Surrogate-model predictions

Crystal & Theory & Remark & Work of separation [J/m²] \\
\hline
rhombohedral Sb$_2$TeSe$_2$(0001)/monoclinic Te$_2$O$_5$(001) interface & surrogate r²SCAN+rVV10 & - & 0.3 \\
orthorhombic Bi$_2$GeO$_5$(100)/cubic Si(110) interface & surrogate r²SCAN+rVV10 & - & 2.2 \\
cubic Nb(110)/cubic YRh$_2$(110) interface & surrogate r²SCAN+rVV10 & - & 4.3 \\
cubic NbIr$_3$(111)/tetragonal Gd$_2$BiO$_2$(001) interface & surrogate r²SCAN+rVV10 & - & 3.4 \\
hexagonal V$_2$AlC(0001)/trigonal Ti$_3$O(10$\bar{1}$1) interface & surrogate r²SCAN+rVV10 & - & 4.1 \\
P63/mcm Zr5Si3(10-10) on I-42d CuInS2(110) & surrogate r²SCAN+rVV10 & this method failed a lab check: work of separation & 2.8 \\
Pm-3m HoRh(110) on P63/mmc TaS2(0001) & surrogate r²SCAN+rVV10 & - & 2.2 \\
hexagonal Re(10$\bar{1}$0)/tetragonal CoPt(100) interface & surrogate r²SCAN+rVV10 & - & 4.8 \\
orthorhombic Fe$_3$Al$_2$Si$_4$(001)/cubic PbS(111) interface & surrogate r²SCAN+rVV10 & this method failed a lab check: work of separation & 1.3 \\
Fm-3m Pb(111) on Pnma MoGe2(001) & surrogate r²SCAN+rVV10 & - & 2.1 \\
P-6m2 WC(10-11) on P42/mnm MoO2(100) & surrogate r²SCAN+rVV10 & - & 3 \\
orthorhombic Ag$_2$GeS$_3$(100)/tetragonal CuGaS$_2$(101) interface & surrogate r²SCAN+rVV10 & - & 0.6 \\
orthorhombic Cr$_3$C$_2$(101)/rhombohedral PtCoO$_2$(01$\bar{1}$2) interface & surrogate r²SCAN+rVV10 & - & 3.3 \\
Ga(010)/Ta$_2$Si(112) interface & surrogate r²SCAN+rVV10 & this method has passed no lab check, and failed one on pairs that react & 2.9 \\
hexagonal HfB$_2$(10$\bar{1}$1)/cubic TmIn$_3$(110) interface & surrogate r²SCAN+rVV10 & - & 2.5 \\
cubic Al(100)/cubic Mg$_2$Sn(111) interface & surrogate r²SCAN+rVV10 & this method failed a lab check: work of separation & 0.9 \\
P-6m2 WN(10-12) on P-6m2 TaN(10-10) & surrogate r²SCAN+rVV10 & - & 3.7 \\
cubic HoS(100)/cubic YPt$_2$(111) interface & surrogate r²SCAN+rVV10 & - & 2.2 \\
rhombohedral Bi$_4$Se$_3$(0001)/orthorhombic NiSb$_2$(110) interface & surrogate r²SCAN+rVV10 & - & 0.9 \\
CoAl(110)/WO$_3$(001) interface & surrogate r²SCAN+rVV10 & this method failed a lab check: a work of adhesion's change between two substrates & 1.3 \\
cubic CdS(110)/tetragonal Bi$_2$O$_2$Se(103) interface & surrogate r²SCAN+rVV10 & - & 0.7 \\
hexagonal Pd$_2$Ge(11$\bar{2}$1)/monoclinic Pt$_3$Si(110) interface & surrogate r²SCAN+rVV10 & - & 2.9 \\
rhombohedral BaSiF$_6$(10$\bar{1}$0)/cubic CaO(100) interface & surrogate r²SCAN+rVV10 & - & 0.4 \\
cubic Yb(110)/hexagonal Hf$_5$Si$_3$(0001) interface & surrogate r²SCAN+rVV10 & - & 2 \\